Estimates, from a fitted model

For each compound: ML-estimated high-frequency dielectric constant; ML-estimated band gap [eV]
Bi2S2.9Te0.1 [No. 62] = 13.6 1.15
Cl3TbSi2O7 = 2.73 5.24
Li0.9Cs0.1F (lithium cesium fluoride) = 1.92 11.89
CaS2 = 5.3 2.66
ordered Al0.4Ga0.6Sb = 12.3 1.12
Rb2ZnF4 (rubidium zinc fluoride) = 2.13 7.52
FeSbCl8 = 3.70 2.15
EuH3 = 6.8 1.99
In0.64Al0.36N = 5.4 2.24
BaNaVO4 (barium sodium vanadium oxide) = 3.33 3.71
Se0.95Te0.05O2 = 4.18 3.89
KBBr4 = 2.93 5.39
Na2In2SiSe6 = 5.0 2.64
NCl3 = 3.45 3.74
La3K2NbS8 (lanthanum potassium niobium sulfide) = 5.6 2.17
TaCu2Te3 (tantalum copper telluride) = 11.6 0.80
Ta2FeSe5 (tantalum iron selenide) = 17.0 0.41
Ba0.25Ca0.75F2 (barium calcium fluoride) = 2.11 10.87
NaP2O5 = 2.36 7.03
Ti2SeN2 = 12.2 1.03
Sn0.4Hf0.6S2 (tin hafnium sulfide) = 6.9 1.80
TbGaO3 (terbium gallium oxide) = 3.93 5.03
Ba2Mg1.94Ni0.06Fe12O22 = 4.68 2.02
Ca2InN4Sb = 5.9 2.15
CsKAgCl3 (cesium potassium silver chloride) = 2.74 4.30
Al0.06Ga0.94P (aluminum gallium phosphide) = 9.0 2.27
Zr2P1.6As0.4O9 [No. 64] = 3.20 5.63
Co2GeSe5 = 15.0 0.81
ZnCr2Te4 (zinc chromium telluride) [No. 227] = 10.5 0.64
EuBr3 (europium bromide) = 4.34 2.45
KP3 (potassium phosphide) = 5.8 2.07
H8PdSeO8 = 2.64 2.80